Approximate values from a learned model (not calculations):

With ML-r2SCAN+rVV10, we obtain for a film of In(001) on PbTe(100) (remark: this method failed a lab check) an interfacial work of separation of 0.55 J m⁻². With ML-r2SCAN+rVV10, we obtain for SnCs2GeS4 in P2_1/c, monoclinic (temperature: 300) an isotopically pure average lattice thermal conductivity at 300 K (r2SCAN, BTE) of 0.44 W/m·K. With ML-RPBE, we obtain for the (10-14) facet of Zr5C3Bi2 in R-3m, rhombohedral a RPBE ΔE_ads(*N) of -1.06 eV. With ML-r2SCANh, we obtain for MnBa3Sb2O9 in P6_3/mmc, hexagonal a high-frequency dielectric constant of 3.79. With ML-r2SCAN+rVV10, we obtain for TiSiSe4 in P4_2/ncm, tetragonal (at 300 kelvin) a lattice thermal conductivity without isotope scattering of 5.2 W/m·K. Calculations on NiGeTe3 in P-1, triclinic with ML-r2SCAN+rVV10 yield an estimated energy gap of 0.04 eV. Calculations on monolayer ZrSe2 on PtTe2 with ML-r2SCAN+rVV10 with HSE06 band edges (remark: this method failed a lab check) yield a Schottky barrier to the conduction band of 0.23 eV. Calculations on the Mo3Ir–SiO2 interface with ML-DFT (r2SCAN) (remark: a learned potential made the glass) yield a work of separation with slabs frozen at the interface geometry of 1.62 J m⁻². With ML-DFT (r2SCAN), we obtain for melt-quenched amorphous SiO2–Al2O3–P2O5 (86.4 mol% SiO2, 11.4 mol% Al2O3, 2.3 mol% P2O5) (remark: a learned potential made the glass) an ε(0) of 4.24. Calculations on melt-quenched amorphous Si0.71Mg0.29O0.8N0.61 with ML-r2SCAN+rVV10 (remark: a learned potential made the glass) yield a Young modulus of 146 GPa. With ML-DFT (r2SCAN), we obtain for amorphous Sn48Ga28W24 oxide (remark: a learned potential made the glass) an ε(0) of 12.8. Calculations on the (130) facet of ZnAgF3 in Cmcm, orthorhombic (from the bulk band edges) with ML-r2SCAN+U yield an ionization potential (IP) of 6.35 eV. Calculations on melt-quenched amorphous Sc2O3–La2O3–SnO2 (55.8 mol% Sc2O3, 21.2 mol% La2O3, 23 mol% SnO2) with ML-hybrid DFT (HSE06) (remark: a learned potential made the glass) yield an estimated electronic gap counting tail states of 4.75 eV. Calculations on Zn4H2SBr4 in P3m1, trigonal with ML-hybrid DFT (HSE06) yield an estimated energy gap of 4.14 eV. With ML-r2SCAN+rVV10 with HSE06 band edges, we obtain for a CuPd(110) coating on Ca-ended CaTiO3(010) a Schottky barrier to the conduction band of 1.50 eV. Calculations on a film of CaTiO3(100) on TiO2(110) (P4_2/mnm) with ML-r2SCAN+rVV10 with HSE06 band edges yield a valence band step from TiO2 to CaTiO3 of -0.78 eV. With ML-DFT (r2SCAN), we obtain for AgCaB9O15 in R3c, rhombohedral a bulk modulus B of 47.3 GPa. Calculations on ZrHfNi2S6 in P312, trigonal with ML-DFT (r2SCAN) yield a shear modulus of 37.4 GPa. Calculations on a film of LaTaO4(001) on NaInSe2(10-14) with ML-r2SCAN+rVV10 with HSE06 band edges yield a valence band step from NaInSe2 to LaTaO4 of -1.93 eV. With ML-r2SCAN+D3, we obtain for melt-quenched amorphous Si7As41Se52 (at.%) (remark: a learned potential made the glass) a formation energy of -0.08 eV atom⁻¹. With ML-DFT (r2SCAN), we obtain for WAl31O48 in R3, rhombohedral a hole effective mass of 29.7 mₑ. Calculations on FeCoGeSi in P21 with ML-DFT (r2SCAN) yield an electron-phonon resistivity at 300 K of 48 μΩ cm. With ML-DFT (r2SCAN), we obtain for perovskite ScGdO3 an average linear thermal expansion coefficient at 300 K of 7.4 10⁻⁶/K. Calculations on ReGaLa2CaC5 in P6_3/mmc, hexagonal with ML-DFT (r2SCAN) yield an unscreened plasma frequency of 2.62 eV. With ML-r2SCAN+U, we obtain for Cu14Mn9MgCa2O29 in Cmc2_1, orthorhombic a formation energy per atom of -1.56 eV atom⁻¹. With an ML model of a dielectric-dependent hybrid + spin-orbit coupling, we obtain for the interface of KTaO3 with KNb0.5Sb0.5O3 (substrate: LaAlO3(001)) (remark: this method failed a lab check) a valence band step from KNb0.5Sb0.5O3 to KTaO3 of 0.27 eV. Calculations on ordered Cs0.8Rb0.2I in R-3m, rhombohedral with ML-hybrid DFT (HSE06) yield an estimated energy gap of 4.91 eV. With ML-DFT (r2SCAN), we obtain for Cu3Co7TiGe10 in P4mm, tetragonal an average linear thermal expansion coefficient at 300 K of 12.6 10⁻⁶/K. Calculations on the (20-25) surface of Sc4Al8In3Ga2 in R-3m with ML-DFT (r2SCAN) yield a work function of 4.04 eV. With ML-r2SCAN+rVV10, we obtain for melt-quenched amorphous WO3–SiO2–HfO2 (45 mol% WO3, 29 mol% SiO2, 26 mol% HfO2) (remark: a learned potential made the glass) a Young modulus of 50.0 GPa. Calculations on Na3K3B2N4 in P1, triclinic with ML-DFT (r2SCAN) (remark: without LO-TO splitting) yield a maximum zone-center phonon frequency (no LO-TO splitting) of 1726 cm⁻¹. Calculations on MnCo4Se8 in F-43m, cubic with ML-DFT (r2SCAN) (remark: without LO-TO splitting) yield a maximum zone-center phonon frequency (no LO-TO splitting) of 278 cm⁻¹.